Estimated by a model fitted to DFT

monoclinic HfO2 in P21/c, B on Hf's site next to Li on Hf's site by ML-predicted DFT-HSE06 => binding energy (positive if they attract) (B_Hf(-1) + Li_Hf(0) → B_Hf–Li_Hf(-1)) 1.35 eV
m-ZrO2, iron interstitial defect paired with tungsten on the zirconium site (Fe_i–W_Zr) by ML-DFT-HSE06 => binding energy (positive if they attract) (W_Zr(0) + Fe_i(0) → W_Zr–Fe_i(0)) 0.39 eV